- ZrMoGe in P6̄2m: ML-DFT (r2SCAN) interband ε2 (2 eV) 26
- TiZrNiP in P2₁/m: ML-DFT (r2SCAN) interband ε2 (2 eV) 16
- PaCuGa5 in P4/mmm: ML-DFT (r2SCAN) interband ε2 (2 eV) 28
- CaAgGa₂ in Pnma: ML-DFT (r2SCAN) interband ε2 (2 eV) 24
- manganese disulphide (MnS₂) in P3̄m1: ML-r2SCAN+rVV10 interband ε2 (2 eV) 14
- YSc₂Au in I4̄m2: ML-DFT (r2SCAN) interband ε2 (2 eV) 16
- TiTa₂VCr₅ in R3̄m: ML-DFT (r2SCAN) interband ε2 (2 eV) 42
- PdAu₆Ni₅ in Cmmm: ML-DFT (r2SCAN) interband ε2 (2 eV) 17
- Sn₂Te₃ in P3̄1m: ML-r2SCAN+rVV10 interband ε2 (2 eV) 13
- Sn₄PtS₃ in P4/mmm: ML-r2SCAN+rVV10 interband ε2 (2 eV) 19
- HfCoMnAl in F4̄3m: ML-DFT (r2SCAN) interband ε2 (2 eV) 16
- Sr4In3Ag6Sb3Rh6 in P63/mmc: ML-DFT (r2SCAN) interband ε2 (2 eV) 14